Machine-learning estimates, not calculations

Hf0.5Zr0.5O2 in hafnia's polar orthorhombic form, with Hf and Zr in alternate (001) planes, C on Zr's site next to La on Hf's site | ML-HSE06 | fixed-charge binding energy (q = +2): 1.38 eV
zinc-blende InP, substitutional W on the In sublattice beside a B atom occupying an In site | surrogate HSE06 | binding energy in the neutral charge state: 0.05 eV
polar orthorhombic HfO2 in Pca21, single Ni interstitial adjacent to interstitial H | ML-predicted HSE06 | binding energy when E_F lies at mid-gap: 0.03 eV
zinc-blende CdTe, complex of an extra, interstitial Li atom and an extra, interstitial N atom | estimated HSE06 | binding energy for E_F pinned at the valence band's top: -0.04 eV
4H-SiC, nearest-neighbor pair of antimony on the silicon site and a Ga_Si substitution | estimated HSE06 | pair binding energy at total charge 0: 0.42 eV
zinc-blende GaAs, Se on As's site next to a vacancy of As | ML-estimated HSE06 | binding energy (positive if they attract) (between neutral defects): 1.3 eV
monoclinic ZrO2 in P21/c, Mg on the Zr site paired with Nb replacing a Zr atom | ML-estimated HSE06 | binding energy (Fermi level at mid-gap): 0.55 eV
diamond, Sn replacing a C atom paired with a Ni_i interstitial | ML-HSE06 | energy lowering upon pairing, Sn_C(0) + Ni_i(-1) → Sn_C–Ni_i(-1): 1.01 eV
2H-MoS2 in P63/mmc, Cl in place of one S atom paired with a Cu_i interstitial | ML-estimated HSE06 | Fermi-level-dependent binding energy at the conduction band's bottom: 0.44 eV
fluorite CaF2, vacancy left by a missing Ca atom in the first coordination shell of Ba occupying one Ca site | ML-predicted HSE06 | E_B (neutral): 0.84 eV
hafnon, HfSiO4, La substituting for Hf paired with an extra, interstitial Cl atom | ML-HSE06 | binding energy of the neutral pair: 3.68 eV
wurtzite GaN, complex of fluorine at a nitrogen site and an oxygen interstitial | ML-predicted HSE06 | complex binding energy, F_N(+2) + O_i(-2) → F_N–O_i(0): 4.31 eV